Calculated results with some random noise added

cuprite Cu2O, Zn on Cu's site by approximate HSE06 -> ε(0/-1) measured down from the conduction band edge 0.1 eV
α-Al2O3 (space group R-3c), Hf atom occupying an Al site by approximate HSE06 -> +1/0 thermodynamic level below the CBM 1.13 eV
InGaZnO4 (space group P2/m), complex of N on the O sublattice and a single Zn atom replacing Ga at nearest-neighbour separation, an ordered alloy by approximate HSE06 (remark: N_O–Zn_Ga(+3) may not be converged; the host may rearrange around N_O–Zn_Ga(+2)) -> +3/+2 thermodynamic level below the CBM 1.96 eV
wurtzite AlN (space group P63mc), Ca at a site normally held by Al with Ca on the Al sublattice as its nearest neighbour by approximate HSE06 -> +2/+1 transition level relative to the CBM (downward) 5.27 eV
polar orthorhombic HfO2, Al on Hf's site next to Zr on Hf's site by approximate HSE06 -> ε(+1/0) measured down from the conduction band edge 6.04 eV
diamond cubic Si (space group Fd-3m), In on the Si sublattice paired with interstitial Fe at nearest-neighbour distance by approximate HSE06 -> ε(+1/0) measured down from the conduction band edge 1.43 eV
h-BN (space group P63/mmc), complex of B on the N sublattice and Al occupying one B site at nearest-neighbour separation by approximate HSE06 -> transition level below conduction band (0/-1) 2.21 eV
hafnon, HfSiO4, Ti occupying one Hf site and La on the Hf sublattice on neighbouring sites by approximate HSE06 -> distance of the +1/0 level below the conduction band 6.71 eV
monoclinic ZrO2, 1NN complex of F at an interstitial site with one Sr atom in place of a host Zr atom by approximate HSE06 (remark: Sr_Zr–F_i(0) can rearrange into a lower defect; the host may rearrange around Sr_Zr–F_i(0); Sr_Zr–F_i(-1) can rearrange into a lower defect; the host may rearrange around Sr_Zr–F_i(-1); Sr_Zr–F_i can rearrange into a lower defect) -> E_C − ε(0/-1) 4.71 eV